Task: estimate the ML-r²SCAN+U result for the (11-20) surface of Ti3CdO6 (space group R-3).
Answer: ionization energy 4.4 eV

Q: What does ML-DFT-HSE06 give for HfMn2Bi2P4S5 (space group P21/c)?
A: The predicted band gap is 1.1 eV.